Q: What does ML-r2SCAN+rVV10 give for the gold gallium aluminum selenide Au2GaAlSe4 (space group I-4, No. 82)?
A: The effective mass (holes) is 0.66 mₑ.

Task: estimate the ML-r2SCAN+rVV10 result for face-centered cubic Pt(111) on top of rhombohedral double perovskite Ba2BiSbO6(11-20) (remark: this method failed a lab check).
Answer: ideal work of separation 1.42 J/m²

Task: estimate the ML-r2SCAN+rVV10 result for the rubidium silver cerium oxide RbAgCeO3 (space group Cmcm, No. 63).
Answer: bulk modulus 60 GPa

Task: estimate the ML-HSE06 with spin–orbit coupling result for the GaSb–In0.625Al0.375As0.6875Sb0.3125 heterointerface grown on GaAs0.3125Sb0.6875(001) (remark: this method failed a lab check).
Answer: conduction band offset of In0.625Al0.375As0.6875Sb0.3125 with respect to GaSb -0.45 eV

Q: What does ML-r2SCAN meta-GGA give for the (010) surface of Sn8Pd23NbO32 (space group Imm2)?
A: The vacuum work function is 4.59 eV.

Task: estimate the ML-HSE06 hybrid DFT result for K2Th2PuSe6 (space group C2/m).
Answer: estimated E_gap 0.07 eV

Task: estimate the ML-HSE06 hybrid DFT result for Cu2InNiOS3 (space group P1).
Answer: high-frequency dielectric constant 8.9

Task: estimate the ML-r2SCAN meta-GGA result for the calcium ruthenium oxide Ca4Ru6O19 (space group I23, No. 197) (remark: without LO-TO splitting).
Answer: maximum zone-center phonon frequency (no LO-TO splitting) 736 cm^-1